ZnSbS3 (R3)
functional: ML-DD-RSH-CAM with spin-orbit coupling
estimated bandgap: 1.2 eV